Surrogate-model predictions for materials that may not exist (not first-principles results)

## Sc5Rh2Au4 (I4/m), neutral missing scandium atom, Sc-rich
ML-r2SCAN meta-GGA results
defect formation enthalpy ΔH_f: 2.37 eV

## GeCeV2O8 (I-4m2)
ML-r2SCAN+U results
predicted E_gap: 0.12 eV

## Ce5Zr2GeIrN7 (P-6)
ML-r2SCAN meta-GGA results
predicted E_gap: 0.00 eV

## Li2Sn2O3 (I213)
ML-r2SCAN meta-GGA results
static dielectric constant κ: 12.0

## Sc3Ag4OsRu3Pt (P4/mbm)
ML-r2SCAN meta-GGA results
predicted E_gap: 0.00 eV

## KSn3 (P63/mmc)
ML-r2SCAN+rVV10 results
elastic shear modulus: 10.0 GPa

## CsAsSe2 (Pbca), rhodium replacing arsenic, in the growth that favours it most
ML-r2SCAN+rVV10 with HSE06 band edges results
remark: further charges may be stable
midgap formation energy: 1.65 eV

## glassy SiCN (atomic ratio Si:C:N = 24:71:5, 2.705 g/cc)
ML-r2SCAN+rVV10 results
remark: a learned potential made the glass
ΔE_form: 0.42 eV atom⁻¹